Estimates, from a fitted model

For each compound: ML-estimated high-frequency dielectric constant; ML-estimated energy gap [eV]
Al0.84In0.16N is 4.45 4.49
SnCO4 is 3.07 4.75
Cu0.92Mn0.08F2 is 2.62 3.41
MnCl [F-43m] is 4.38 3.13
Li0.95Na0.05I is 3.69 5.92
Al0.92Hf0.08Sb is 10.7 1.38
CaO0.5S0.5 is 4.06 4.69
La(OH)Cl is 3.79 6.05